# A fitted model's guesses for materials that may not exist (not calculations)

We ran ML-r2SCAN shifted to the HSE06 gap+SOC on Sr4Sb2S [C2/c] and found that its n at 589 nm is 3.42.
When Li2NiSn(PO4)2 [P2_1/m] is calculated with ML-r2SCAN+U shifted to the HSE06 gap, the n at 589 nm is 1.82.
We ran ML-r2SCAN+U+rVV10 shifted to the HSE06 gap on Tl3V2Br9 [P63/mmc] and found that its n at 589 nm is 2.22.
When C6H8O4 [P1] is calculated with ML-r2SCAN shifted to the HSE06 gap, the n at 589 nm is 1.63.
When C24H20VNa [R-3] is calculated with ML-r2SCAN+rVV10 shifted to the HSE06 gap, the n at 589 nm is 1.91.
When Ca3In2Si3O12 [Ia-3d] is calculated with ML-r2SCAN shifted to the HSE06 gap, the n at 589 nm is 1.77.
We ran ML-r2SCAN+U shifted to the HSE06 gap on Cd2VO(PO4)2 [I4cm] and found that its n at 589 nm is 1.76.
We ran ML-r2SCAN+U shifted to the HSE06 gap on Fe4Cu4Si21Sn3Bi8 [I4_1/a] and found that its n at 589 nm is 5.24.